Calculated results with some random noise added

An interstitial O atom paired with one Nb atom in place of a host Zr atom at nearest-neighbour distance in monoclinic ZrO2 was studied in approximate HSE06 (remark: Nb_Zr–O_i(+1) is lower with its parts further apart), where its +1/-1 thermodynamic level (from VBM) equals 2.25 eV.

B in place of one Be atom in wurtzite BeO was studied in approximate HSE06, where its ε(+1/-1) referenced to the valence band edge equals 7.37 eV.

A nearest-neighbor pair of the fluorine vacancy and oxygen on the fluorine site in CaF2 (Fm-3m) was studied in approximate HSE06, where its position of the 0/-1 level above the VBM equals 8.58 eV.

Within approximate HSE06, yttrium on the hafnium site beside a Nb_Hf substitution in monoclinic HfO2 is found to have a ε(0/-1) above the valence band maximum of 3.97 eV.

O on the N sublattice immediately neighbouring a vacancy left by a missing Si atom in beta-Si3N4 (P63/m) was studied in approximate HSE06 (remark: the host may rearrange around O_N–v_Si(0); the host may rearrange around O_N–v_Si(-1); O_N–v_Si can rearrange into a lower defect), where its ε(0/-1) referenced to the valence band edge equals 1.06 eV.

Within approximate HSE06, Ge substituting for Y immediately neighbouring Al at a site normally held by Y in bixbyite Y2O3 (remark: some electrons of Al_Y–Ge_Y(-3) may be the host's own) is found to have a transition level above valence band (-1/-3) of 5.49 eV.

The oxygen vacancy beside substitutional nitrogen on the oxygen sublattice in hafnon, HfSiO4 was studied in approximate HSE06 (remark: the host may rearrange around N_O–v_O(+7); N_O–v_O(+7) may not be converged; the host may rearrange around N_O–v_O(+6); N_O–v_O(+6) may not be converged), where its transition level above valence band (+7/+6) equals 0.38 eV.